Calculated results with some random noise added

| Compound | System | Method | Binding energy (positive if they attract) (Fermi level at the conduction band's bottom) [eV] |
|---|---|---|---|
| 4H-SiC | complex of Cl at a C site and Ti at a Si site | approximate HSE06 | 1 |